At the ML-RPBE level, the (1 1 0) surface of V13O16 (space group I-43m) shows a nitrogen adsorption energy calculated with the RPBE functional of -1.3 eV.